Calculated results with some random noise added

[approximate DFT-HSE06] cubic diamond (C), substitutional P neighboring a H interstitial: pair binding energy (> 0 is attractive) for (P(C)–H(i))^{0} from P(C)^{+} + H(i)^{-} = 1.97 eV
[approximate DFT-HSE06] α-CaF2, La replacing Ca neighboring La replacing Ca (remark: the host may rearrange around La_Ca–La_Ca(-1); the host may rearrange around La_Ca(-1)): pair binding energy (> 0 is attractive) for (La(Ca)–La(Ca))^{-} from La(Ca)^{-} + La(Ca)^{0} = 1.07 eV
[approximate DFT-HSE06] 2H-AlN, Be replacing Al neighboring a missing Al atom (remark: Be_Al–v_Al can rearrange into a lower defect; v_Al can rearrange into a lower defect): pair binding energy (> 0 is attractive) for (Be(Al)–v(Al))^{-} from Be(Al)^{-} + v(Al)^{0} = 0.27 eV
[approximate DFT-HSE06] monoclinic HfO2, Al replacing Hf neighboring La replacing Hf (remark: the host may rearrange around Al_Hf–La_Hf(+1); a lower state of Al_Hf–La_Hf(+1) may be missing; the host may rearrange around Al_Hf–La_Hf(0)): donor level (+/0) below E_c = 5.27 eV
[approximate DFT-r2SCAN] SZn (F-43m), interstitial As (As(i)) diffusion, zinc-blende, -1 charge state: barrier to long-range migration in three dimensions = 0.4 eV
[approximate DFT-HSE06] hexagonal GaN, In replacing Ga neighboring Mn replacing Ga: pair binding energy (> 0 is attractive) for (In(Ga)–Mn(Ga))^{2+} from In(Ga)^{0} + Mn(Ga)^{2+} = 0.01 eV
[approximate DFT-HSE06] beta-Ga2O3 (C2/m), Mg replacing Ga neighboring a H interstitial: donor level (+/0) above E_v = 0.68 eV
[approximate DFT-HSE06] h-BN (P6_3/mmc), Al replacing B neighboring a missing N atom (remark: Al_B–v_N(-1) has rearranged away from the named sites): pair binding energy (> 0 is attractive) for (Al(B)–v(N))^{-} from Al(B)^{0} + v(N)^{-} = 3.15 eV
[approximate DFT-HSE06] ZB AsGa, As-on-Ga antisite neighboring B replacing Ga: pair binding energy (> 0 is attractive) for Fermi energy at mid-gap = 0.18 eV
[approximate DFT-HSE06] monoclinic ZrO2 (P21/c), Al on Zr's site next to C on O's site: transition level (+/3-) below E_c = 2.55 eV
[approximate DFT-HSE06] GaInO4Zn (P2/m), Al replacing Ga neighboring N replacing O, alloy in an ordered configuration: pair binding energy (> 0 is attractive) for (Al(Ga)–N(O))^{-} from Al(Ga)^{0} + N(O)^{-} = -0.26 eV
[approximate DFT-HSE06] 4H-CSi (P6_3mc), B replacing Si neighboring Be replacing Si: triple acceptor level (2-/3-) above E_v = 1.94 eV
[approximate DFT-HSE06] B4 OZn, Ag replacing Zn neighboring S replacing O: pair binding energy (> 0 is attractive) for (Ag(Zn)–S(O))^{-} from Ag(Zn)^{-} + S(O)^{0} = 0.29 eV
[approximate DFT-HSE06] HfZrO4 (Pc), La on Hf's site next to Mg on Hf's site, an ordered alloy (remark: the host may rearrange around La_Hf–Mg_Hf(+2); the host may rearrange around La_Hf–Mg_Hf(+1)): double donor level (2+/+) above E_v = 0.7 eV
[approximate DFT-HSE06] β-Si3N4 (P63/m), C on Si's site next to interstitial O (remark: some electrons of C_Si–O_i(-6) may be the host's own; C_Si–O_i(-6) may not be converged; C_Si–O_i can rearrange into a lower defect; C_Si(-4) can rearrange into a lower defect; some electrons of C_Si(-4) may be the host's own; C_Si(-4) may not be converged; the host may rearrange around O_i(-2)): pair binding energy (> 0 is attractive) for (C(Si)–O(i))^{6-} from C(Si)^{4-} + O(i)^{2-} = -1.69 eV
[approximate DFT-HSE06] tetragonal rutile O2Sn, Sb replacing Sn neighboring a missing Sn atom (remark: Sb_Sn–v_Sn(+1) can rearrange into a lower defect; the host may rearrange around Sb_Sn–v_Sn(+1); the host may rearrange around Sb_Sn–v_Sn(0); Sb_Sn–v_Sn can rearrange into a lower defect): donor level (+/0) above E_v = 1.46 eV
[approximate DFT-HSE06] cubic O3Y2, N replacing O neighboring N replacing O: pair binding energy (> 0 is attractive) for (N(O)–N(O))^{2-} from N(O)^{-} + N(O)^{-} = -0.43 eV
[approximate DFT-HSE06] GaSb (F-43m), vacancy-assisted diffusion of substitutional Zr on Ga sites, zinc-blende, -2 charge state: migration energy along at least the [1 2 -1] direction = 1.36 eV
[approximate DFT-HSE06] rutile GeO2, Al replacing Ge neighboring Si replacing Ge: acceptor level (0/-) below E_c = 3.68 eV
[approximate DFT-HSE06] diamond cubic Si, substitutional Ga neighboring substitutional Te: pair binding energy (> 0 is attractive) for (Ga(Si)–Te(Si))^{0} from Ga(Si)^{-} + Te(Si)^{+} = 0.5 eV
[approximate DFT-HSE06] alpha-Al2O3 (R-3c), C replacing Al neighboring La replacing Al (remark: C_Al–La_Al(-3) has rearranged away from the named sites; C_Al–La_Al(-4) has rearranged away from the named sites; the host may rearrange around C_Al–La_Al(-4); C_Al–La_Al(-4) may not be converged): transition level (3-/4-) above E_v = 6.29 eV
[approximate DFT-r2SCAN] F3Y (Pnma), interstitial Br (Br(i)) diffusion, orthorhombic, -1 charge state: migration barrier in the (1 0 0) plane = 1.21 eV
[approximate DFT-HSE06] alpha-quartz SiO2 (P3221), Ga on Si's site next to interstitial Na: pair binding energy (> 0 is attractive) for neutral pair from neutral constituents = 7.03 eV
[approximate DFT-HSE06] rhombohedral AlLaO3, N replacing O neighboring Si replacing Al (remark: N_O–Si_Al(+5) may not be converged): pair binding energy (> 0 is attractive) for (N(O)–Si(Al))^{5+} from N(O)^{4+} + Si(Al)^{+} = -0.26 eV